Values estimated by a neural network.

According to ML-r²SCAN+rVV10 with HSE06 band edges, Ca-ended orthorhombic perovskite-structured CaZrO3(010) with a CuAu(101) overlayer has an electron barrier of 2.45 eV.